According to ML-r2SCAN, amorphous SiO2/HfO2 with an oxide layer of 75% Pb and 25% Sc (remark: a learned potential made the glass; this method failed a lab check; the HfO2 is largely crystalline) has a ΔVt of -0.758 V.
At the ML-r2SCAN level, amorphous SiO2/HfO2 with a mixed-oxide dipole layer (75% Pb, 25% Th) (remark: a learned potential made the glass; this method failed a lab check; the HfO2 is largely crystalline) shows a ΔVt of -0.741 V.
At the ML-r2SCAN level, the a-SiO2/a-HfO2 interface with Ce–Cs oxide interlayer (cation ratio 50:50, total cation dose 3.6×10¹⁴ cm⁻²) (remark: a learned potential made the glass; this method failed a lab check; the HfO2 is largely crystalline) shows a ΔVt of -1.010 V.
At the ML-r2SCAN level, amorphous SiO2/HfO2 with a mixed-oxide dipole layer (75% B, 25% Mg) (remark: a learned potential made the glass; this method failed a lab check; the HfO2 is largely crystalline) shows a ΔVt of -0.269 V.